Machine-learning estimates, not calculations

Formula  Functional  Remark  Result
Pm-3m ZrRu(110) on Pm-3m Ni3Si(100)  ML-predicted r2SCAN+rVV10  -  separation work 4.66 J m⁻²
Co(0001) on C49-structured TiSi₂(111)  ML-predicted r2SCAN+rVV10  this method has passed no lab check, and failed one on pairs that react  ideal work of separation (W_sep) 3.88 J m⁻²
Pd(111) on NbB(010)  ML-predicted r2SCAN+rVV10  this method has passed no lab check, and failed one on pairs that react  ideal work of separation (W_sep) 4.94 J m⁻²
Hf₂Ge(101)/Na₂Te(110)  ML-predicted r2SCAN+rVV10  this method failed a lab check: work of separation  separation work 0.78 J m⁻²
Pm-3m YPd3(100) on F-43m BAs(100)  ML-predicted r2SCAN+rVV10  this method failed a lab check: work of separation  separation work 2.87 J m⁻²
Cmce Ga(100) on R-3m Sb(0001)  ML-predicted r2SCAN+rVV10  -  separation work 0.61 J m⁻²
Ti₂C(111)/ScB₂(0001)  ML-predicted r2SCAN+rVV10  -  separation work 8.64 J m⁻²
F-43m ZnSe(100) on P63mc KSnAs(10-10)  ML-predicted r2SCAN+rVV10  -  separation work 0.58 J m⁻²
MgPd(110)/SrPd₅(11-21)  ML-predicted r2SCAN+rVV10  -  separation work 2.59 J m⁻²
MnTiO₃(0001)/Mg₃Sb₂(0001)  ML-predicted r2SCAN+rVV10  -  separation work 1.44 J m⁻²
MgMoN₂(10-10)/BiOCl(001)  ML-predicted r2SCAN+rVV10  -  separation work 0.66 J m⁻²
SrCeN₂(10-14)/Sr₃P₂O₈(01-12)  ML-predicted r2SCAN+rVV10  -  separation work 1.09 J m⁻²
Nb₃Pt(100)/Ti₃O(10-11)  ML-predicted r2SCAN+rVV10  -  separation work 4.43 J m⁻²
ZrC(100)/Cu₃Sn(100)  ML-predicted r2SCAN+rVV10  -  separation work 2.03 J m⁻²
P-3m1 Ta2C(0001) on I-42d CuInS2(101)  ML-predicted r2SCAN+rVV10  this method failed a lab check: work of separation  separation work 3.27 J m⁻²
Ni₃Ge(111)/Hf(0001)  ML-predicted r2SCAN+rVV10  -  separation work 4.53 J m⁻²
Fm-3m TaN(100) on P41212 SiO2(100)  ML-predicted r2SCAN+rVV10  this method failed a lab check: work of separation  separation work 2.39 J m⁻²
ScAlO₃(001)/K₃AuO(110)  ML-predicted r2SCAN+rVV10  -  separation work 0.77 J m⁻²
LaZn(110)/CuAu(101)  ML-predicted r2SCAN+rVV10  -  separation work 2.52 J m⁻²
CuS₂(100)/NbFeSb(100)  ML-predicted r2SCAN+rVV10  this method failed a lab check: work of separation  separation work 2.58 J m⁻²
Fm-3m Rh(111) on P-3m1 Er2O2Se(0001)  ML-predicted r2SCAN+rVV10  this method failed a lab check: work of separation  separation work 1.65 J m⁻²
Pm-3m TmTl(110) on Fm-3m Cu(110)  ML-predicted r2SCAN+rVV10  -  separation work 2.88 J m⁻²
Ba₂Nb₅O₉(001)/SrMg(111)  ML-predicted r2SCAN+rVV10  -  separation work 1.91 J m⁻²
Ra(110)/Nb₅Ge₃(110)  ML-predicted r2SCAN+rVV10  -  separation work 1.8 J m⁻²